Estimated by a model fitted to DFT

- O1 Zn1, vanadium interstitial migration, +4 charge state: ML-r2SCAN migration barrier 1.45 eV
- bixbyite Y2O3, selenium interstitial migration, neutral: surrogate r2SCAN migration barrier 1.12 eV